Machine-learning estimates, not calculations

We ran ML-predicted hybrid DFT (HSE06) on Ca on Ti's site next to interstitial Na in rutile TiO2 [P42/mnm] and found that its binding energy (positive if they attract) (Ca_Ti(0) + Na_i(+1) → Ca_Ti–Na_i(+1)) is 0.18 eV.
We ran ML-predicted hybrid DFT (HSE06) on the beryllium–scandium complex (BeHf–ScHf) in HfO2 [Pca2_1] and found that its binding energy (positive if they attract) (Fermi level at the conduction band's bottom) is -0.18 eV.
When the fluorine–lithium complex (F_i–Li_i) in Si is calculated with surrogate hybrid DFT (HSE06), the binding energy (positive if they attract) (F_i(+1) + Li_i(+1) → F_i–Li_i(+2)) is -0.14 eV.
When C on Si's site next to vanadium (V, which isn't a vacancy) on Si's site in 3C-SiC [F-43m] is calculated with surrogate hybrid DFT (HSE06), the binding energy (positive if they attract) (C_Si(0) + vanadium_Si(-1) → C_Si–vanadium_Si(-1)) is 0.09 eV.